Approximate values: calculated results with some random noise added.

Modelling Fm-3m CeO2(110) on F-43m GaP(110) with approximate r2SCAN+rVV10 with HSE06 band edges, one finds that the VBM of CeO2 relative to GaP is -2.11 eV.
With the approximate r2SCAN+rVV10 with HSE06 band edges functional, the VBM of SiO2 relative to ZrO2 for SiO2(110) (I-42d) on a tetragonal ZrO2(001) substrate works out to -0.75 eV.
Note that the approximate r2SCAN+rVV10 with HSE06 band edges VBM of Mg2SiO4 relative to Zn2SnO4 for orthorhombic Mg2SiO4(101) on an orthorhombic Zn2SnO4(101) [spinel (111)] substrate is about -0.24 eV.
Evaluating the VBM of SiGe relative to MgNb2O6 for cubic SiGe(110) on a columbite MgNb2O6(100) substrate with approximate r2SCAN+rVV10 with HSE06 band edges gives 3.9 eV.
For Pna21 MgGeN2(120) on I41/a CaMoO4(101), the VBM of MgGeN2 relative to CaMoO4 at the approximate r2SCAN+rVV10 with HSE06 band edges level of theory is 2.04 eV.
